Estimates for ideal, clean interfaces

Compound & Functional & Remark & Ideal work of separation (W_sep) [J m⁻²] \\
\hline
cubic La(111) on Si(100) & ML-predicted r2SCAN+rVV10 & this method failed a lab check: work of separation & 2.98 \\
ZnPtF₆(01-12) on Ba₂PbO₄(110) & ML-predicted r2SCAN+rVV10 & - & 1.12 \\